Task: estimate the ML-r2SCAN+rVV10 result for amorphous Si65Al19B9Ca7 oxynitride with 26% N (remark: a learned potential made the glass).
Answer: formation energy per atom (E_form) -2.45 eV/atom

Task: estimate the ML-DFT (r2SCAN) result for glassy Ge53N24Ta23 (remark: a learned potential made the glass).
Answer: formation energy per atom (E_form) -0.15 eV/atom

Task: estimate the ML-r2SCAN+rVV10 result for glassy Zr0.97Ca0.03OxNy (N/(N+O) = 0.52) (remark: a learned potential made the glass).
Answer: formation energy per atom (E_form) -2.58 eV/atom

Q: What does ML-r2SCAN+rVV10 give for glassy C15S12Se50Si23 (remark: a learned potential made the glass)?
A: The formation energy per atom (E_form) is -0.34 eV/atom.

Task: estimate the ML-r2SCAN+rVV10 result for glassy Si0.49Ta0.33La0.18OxNy (N/(N+O) = 0.51) (remark: a learned potential made the glass).
Answer: formation energy per atom (E_form) -2.16 eV/atom

Q: What does ML-r2SCAN+rVV10 give for amorphous Ge20Ta80 (remark: a learned potential made the glass)?
A: The formation energy per atom (E_form) is -0.02 eV/atom.

Task: estimate the ML-r2SCAN+rVV10 result for glassy W0.51In0.49O2.265 (remark: a learned potential made the glass).
Answer: formation energy per atom (E_form) -2.09 eV/atom

Q: What does ML-r2SCAN+rVV10 give for amorphous Sb67Ta17Se16 (remark: a learned potential made the glass)?
A: The formation energy per atom (E_form) is -0.05 eV/atom.

Task: estimate the ML-r2SCAN+rVV10 result for amorphous Sb62Te18S20 (remark: a learned potential made the glass).
Answer: formation energy per atom (E_form) 0.00 eV/atom

Task: estimate the ML-DFT (r2SCAN) result for melt-quenched amorphous B11Co19Ga70 (remark: a learned potential made the glass).
Answer: formation energy per atom (E_form) 0.05 eV/atom

Task: estimate the ML-r2SCAN+rVV10 result for glassy La0.93Zn0.07O1.465 (remark: a learned potential made the glass).
Answer: formation energy per atom (E_form) -3.53 eV/atom

Task: estimate the ML-r2SCAN+rVV10 result for glassy Zn0.87Ta0.13OxNy (N/(N+O) = 0.3) (remark: a learned potential made the glass).
Answer: formation energy per atom (E_form) -1.42 eV/atom

Q: What does ML-r2SCAN+rVV10 give for amorphous As46Se30S24 (remark: a learned potential made the glass)?
A: The formation energy per atom (E_form) is -0.03 eV/atom.

Task: estimate the ML-r2SCAN+rVV10 result for amorphous Si68Co21Zn11 oxide (remark: a learned potential made the glass).
Answer: formation energy per atom (E_form) -2.68 eV/atom

Q: What does ML-r2SCAN+rVV10 give for glassy Si0.54C0.46 (2.449 g/cc) (remark: a learned potential made the glass)?
A: The formation energy per atom (E_form) is 0.31 eV/atom.

Task: estimate the ML-r2SCAN+rVV10 result for amorphous Zr88Al12 oxide (remark: a learned potential made the glass).
Answer: formation energy per atom (E_form) -3.62 eV/atom